Na2Ca3Ta2O9 (R32) was studied in ML-DFT (r2SCAN), where its maximum e33 over all directions equals 0.3 C/m².